Output of a DFT surrogate (not simulated directly)

ML-r²SCAN+U gives CsRb5ZnFeO5 [Cm, monoclinic] an estimated energy gap of 1.7 eV.
ML-r²SCAN+rVV10 gives the interface between Li(110) and Ta2B(101) (CuAl2 type) (remark: this method failed a lab check) a W_sep of 2.3 J m-2.
ML-DFT (r2SCAN) predicts that Sr3Sc on an amorphous HfO2 substrate (remark: a learned potential made the glass; this method failed a lab check) has a Φm,eff of 3.2 eV.
ML-r²SCAN+rVV10 predicts that melt-quenched amorphous Ta$_{0.43}$Hf$_{0.4}$Si$_{0.17}$O$_{2.21}$ (remark: a learned potential made the glass) has an elastic modulus of 100 GPa.
ML-DFT (r2SCAN) predicts that a (0 1 1)-oriented YSc3 surface [Imm2, orthorhombic] has a surface energy γ of 1.2 J m-2.
ML-r²SCAN with HSE06 band edges gives β-Ga2O3(-201) covered by CoSi (remark: this method failed a lab check) a barrier height ΦBn of 0.0 eV.
ML-DFT (r2SCAN) predicts that BaPd3S4 [Pm-3n] has a heat of formation of -0.9 eV/atom.
ML-r²SCAN on a learned potential's paths gives migration of the francium vacancy in Fr2LiGaF6 [P-3m1, trigonal] (ion charge: 2, path: the easiest) a migration energy ΔEm of 0.7 eV.